Learned estimates of DFT results for known or invented materials (not first-principles results)

When CaLaFeWO6 [P21] is calculated with ML-HSE06, on the structure from r²SCAN+U, of the electrons alone, at long wavelengths, the refraction index is 2.25.